Estimated by a model fitted to DFT

Compound & Functional & Remark & Work of separation [J/m²] \\
\hline
SrZn2P2(0001)/OsSi(100) interface & ML-r2SCAN+rVV10 & - & 2.3 \\
Sn2S3(101)/CeO2(110) interface & ML-r2SCAN+rVV10 & - & 0.66 \\
P4/mbm Mo3B2(201) on P6/mmm BaAg5(10-10) & ML-r2SCAN+rVV10 & - & 2.4 \\
Cu3Al(001)/LaRh(010) interface & ML-r2SCAN+rVV10 & - & 2.39 \\
TiTc(111)/Nb4AlC3(0001) interface & ML-r2SCAN+rVV10 & - & 4.64 \\
Co2MnSi(110)/Cu3VS4(110) interface & ML-r2SCAN+rVV10 & this method failed a lab check: work of separation & 1.6 \\
Pnma Pt2Ge3(100) on I41/amd LuPO4(100) & ML-r2SCAN+rVV10 & this method failed a lab check: work of separation & 0.77 \\
Fd-3m HfW2(100) on P-3m1 MgI2(0001) & ML-r2SCAN+rVV10 & this method failed a lab check: work of separation & 0.68 \\
FePd(101)/Al(100) interface & ML-r2SCAN+rVV10 & - & 3.73 \\
TbAs(100)/CuAl(10-1) interface & ML-r2SCAN+rVV10 & - & 1.53 \\
Pm-3m LaMg(100) on Im-3m Ta(111) & ML-r2SCAN+rVV10 & - & 2.86 \\
Zr5Ge3(0001)/SrMg2Bi2(0001) interface & ML-r2SCAN+rVV10 & this method failed a lab check: work of separation & 2.27 \\
Pt2Si(100)/Hf3AlN(021) interface & ML-r2SCAN+rVV10 & - & 4.06 \\
Pt(111)/monoclinic MoO2(100) interface & ML-r2SCAN+rVV10 & - & 2.14 \\
WC(10-11)/TlF(001) interface & ML-r2SCAN+rVV10 & this method failed a lab check: work of separation & 1.26 \\
PaIr3(111)/Sn(110) interface & ML-r2SCAN+rVV10 & - & 2.94 \\
La(111) on SrO(001) (rock salt structure) & ML-r2SCAN+rVV10 & this method failed a lab check: a work of adhesion's change between two substrates & 0.97 \\
Cmcm VB(111) on I4/mmm TiAl3(001) & ML-r2SCAN+rVV10 & - & 3.98 \\
Pnma Co2Si(101) on P-62m CaAgAs(10-10) & ML-r2SCAN+rVV10 & this method failed a lab check: work of separation & 2.86 \\
I4/mcm Ba3SiO5(110) on R-3c LaAlO3(01-12) & ML-r2SCAN+rVV10 & - & 1.76 \\
TaS2(0001)/Tb(0001) interface & ML-r2SCAN+rVV10 & - & 3.13 \\
Pt2Si(100)/NbP(001) interface & ML-r2SCAN+rVV10 & - & 3.87 \\
YbIn(110)/BaAg5(11-21) interface & ML-r2SCAN+rVV10 & - & 1.7 \\
Pnnm FeP2(010) on F-43m GaP(110) & ML-r2SCAN+rVV10 & - & 1.14 \\
Sr(001)–Si-terminated Ti3SiC2(0001) (312 MAX type) interface & ML-r2SCAN+rVV10 & this method has passed no lab check, and failed one on pairs that react & 2.18 \\
V3Si(100)/ScVO4(110) interface & ML-r2SCAN+rVV10 & this method failed a lab check: work of separation & 2.33 \\
PdCoO2(0001)/SnSe2(0001) interface & ML-r2SCAN+rVV10 & this method failed a lab check: work of separation & 2.62 \\
Cu(111)–LiF(001) (rock salt type) interface & ML-r2SCAN+rVV10 & this method failed a lab check: a work of adhesion's change between two substrates & 0.36 \\
Bi2O2Se(112)/MnO2(100) interface & ML-r2SCAN+rVV10 & - & 0.73 \\
Fd-3m PrPt2(100) on I-42m Ag2ZnSnS4(001) & ML-r2SCAN+rVV10 & this method failed a lab check: work of separation & 2.24 \\
V3Sb(100)/Ti6O(10-10) interface & ML-r2SCAN+rVV10 & - & 4.26 \\
Au(110)/Li2Se(110) interface & ML-r2SCAN+rVV10 & this method failed a lab check: work of separation & 1.08 \\